Machine-learning estimates, not calculations

With ML-hybrid DFT (HSE06), we obtain for a substitutional palladium dopant paired with a nitrogen interstitial in cubic C in Fd-3m, no. 227 (remark: shallow levels aren't counted) a transition level above valence band (-1/-2) of 4.87 eV.
Calculations on a substitutional silver dopant paired with a fluorine interstitial in diamond-cubic Ge with ML-predicted hybrid DFT (HSE06) yield a binding energy (positive if they attract) (between neutral defects) of 0.86 eV.